* Sr$_{6}$Ca$_{3}$La$_{3}$Zn$_{4}$Ga$_{4}$ (C2/m): ML-r2SCAN meta-GGA imaginary part of the dielectric function at 633 nm 14
* Pd$_{2}$Au$_{8}$Al (C2/m): ML-r2SCAN meta-GGA imaginary part of the dielectric function at 633 nm 12
* YPt$_{3}$P (P4mm): ML-r2SCAN meta-GGA imaginary part of the dielectric function at 633 nm 19
* Li$_{9}$Al$_{2}$Cr$_{2}$Cu$_{2}$Ag$_{4}$O$_{2}$ (Fmmm): ML-r2SCAN meta-GGA imaginary part of the dielectric function at 633 nm 11